{"compound": "film of EuSi2 on c-BN (110)", "method": "ML-r2SCAN with HSE06 band edges", "remark": "this method failed a lab check", "barrier height Φ_Bn [eV]": 2.02}
{"compound": "film of HfMo2 on AlP (001)", "method": "ML-r2SCAN with HSE06 band edges", "remark": "this method failed a lab check", "barrier height Φ_Bn [eV]": 0.50}
{"compound": "film of TiGe2 on AlGaN2 (0001)", "method": "ML-r2SCAN with HSE06 band edges", "remark": "this method failed a lab check", "barrier height Φ_Bn [eV]": 1.50}
{"compound": "film of Mo2S3 on AlGaSb2 (001)", "method": "ML-r2SCAN with HSE06 band edges", "remark": "this method failed a lab check", "barrier height Φ_Bn [eV]": 0.59}
{"compound": "film of Nb3Ir on CdSe (0001)", "method": "ML-r2SCAN with HSE06 band edges", "remark": "this method failed a lab check", "barrier height Φ_Bn [eV]": -0.48}
{"compound": "film of Ni3Si on InGaAs2 (001)", "method": "ML-r2SCAN with HSE06 band edges", "remark": "this method failed a lab check", "barrier height Φ_Bn [eV]": 0.02}
{"compound": "WIr3 on diamond(001)", "method": "ML-r2SCAN with HSE06 band edges", "remark": "this method failed a lab check", "barrier height Φ_Bn [eV]": 4.45}
{"compound": "film of TaCo3 on O-terminated diamond (001)", "method": "ML-r2SCAN with HSE06 band edges", "remark": "this method failed a lab check", "barrier height Φ_Bn [eV]": 3.23}
{"compound": "film of Zr3Si2 on ZnO (0001)", "method": "ML-r2SCAN with HSE06 band edges", "remark": "this method failed a lab check", "barrier height Φ_Bn [eV]": -0.69}
{"compound": "film of Ni2In on AlGaN2 (10-10)", "method": "ML-r2SCAN with HSE06 band edges", "remark": "this method failed a lab check", "barrier height Φ_Bn [eV]": 2.19}
{"compound": "film of ZrRh3 on CdTe (001)", "method": "ML-r2SCAN with HSE06 band edges", "remark": "this method failed a lab check", "barrier height Φ_Bn [eV]": 0.47}
{"compound": "film of CuZn on InP (001)", "method": "ML-r2SCAN with HSE06 band edges", "remark": "this method failed a lab check", "barrier height Φ_Bn [eV]": 0.38}